Surrogate-model predictions

monoclinic hafnium oxide [No. 14], iodine–fluorine defect pair (IO–FO) | ML-HSE06 | association energy (positive means attraction) for (F<sub>O</sub>-I<sub>O</sub>) (q = +2) from F<sub>O</sub> (q = +1) + I<sub>O</sub> (q = +1): 0.18 eV
4H-silicon carbide, pair made of substitutional vanadium on the carbon site and substitutional phosphorus on the silicon site | ML-HSE06 | association energy (positive means attraction) for neutral defects: 1.97 eV